Source of all values: a machine-learned model estimating the named method's output, not calculations or measurements. Some random noise has been added.

System: a vacancy of O next to interstitial Au in rhombohedral LaAlO3 (R-3c); functional: surrogate HSE06; binding energy (positive if they attract) (between neutral defects): 7.7 eV.
Result for substitutional Zn on the Si site where PdGa (relaxed from COD 8103055) meets Si(001) (remark: an idealized interface), surrogate r2SCAN level, bulk-to-interface segregation energy: -1.8 eV.
For a system consisting of a film of Pt(111) on antifluorite-type Li₂O(111) with B impurities at 9.5e14 cm⁻² at the interface (remark: this method failed a lab check: a work of adhesion's change between two substrates), the surrogate r2SCAN+rVV10 relaxed work of separation (impurity left on the energetically preferred surface) is 1.82 J m⁻².
Surrogate r2SCAN work of separation (relaxed separated slabs minus the joined interface, per unit area, with the impurity on its preferred side) for the Ni(111)-on-rock salt-type VN(110) interface carrying O impurities at 3.4e14 cm⁻² (remark: not checked against measurements): 2.14 J m⁻².
Surrogate HSE06 puts the binding energy (energy released on pairing) for neutral pair from neutral constituents for a Ru–Bi defect pair (Ru_{i}–Bi_{O}) in α-quartz germanium(IV) oxide (P3_121) at 3.40 eV.
With the surrogate r2SCAN functional, the relaxed work of separation (cost per unit area of detaching the film, with the impurity on the more favourable face) for a film of Au(111) on rhombohedral trifluoride-type AlF₃(112̄0) with 4.3 atoms of H per square nanometre at the interface (remark: not checked against measurements) works out to 0.1 J m⁻².
Question: For interstitial F complexed with a substitutional Te impurity at the O site (F_i–Te_O) in monoclinic HfO2, what is the binding energy (positive if they attract) (between neutral defects) in surrogate HSE06? Answer: about 1.65 eV.
We consider P on Y's site next to interstitial Zn in cubic Y2O3 (Ia-3), for which the surrogate HSE06 complex binding energy for neutral pair from neutral constituents (positive means attraction) is about 3.0 eV.
For the binding energy (positive if they attract) (between neutral defects) for the ($\mathrm{Ru_{i}}$ + $\mathrm{Cl_{Ge}}$) complex in germanium, the surrogate HSE06 value is 2.3 eV.
The binding energy (positive if they attract) (between neutral defects) obtained with surrogate HSE06 for the Au–C complex (Au_Ge–C_i) in zinc-blende SiGe (No. 216, an ordered alloy) is 1.2 eV.
In surrogate r2SCAN, the dopant segregation energy (best interface site relative to the semiconductor interior, negative if the interface is preferred) associated with one N atom in an interstitial position at the buried interface of Sb (arsenic type)-covered Si(001) (remark: an idealized interface) is -0.6 eV.
